formula & space group & theory & result \\
\hline
C2 Cs2 O6 Sr1 & #166 & ML-DFT (r2SCAN) & effective mass of a hole (m*_h) 3 m₀ \\
Bi1 Ga1 O5 Sn1 & #15 & ML-DFT (r2SCAN) & effective mass of a hole (m*_h) 1.8 m₀ \\
Sr3HfZr2O9 & P-3m1 & ML-DFT (r2SCAN) & effective mass of a hole (m*_h) 2.0 m₀ \\
Cd1 Cu2 S2 Si1 Te2 & #5 & ML-r2SCAN, averaged at 300 K, over all directions & ⟨m_h*⟩ 0.7 m₀ \\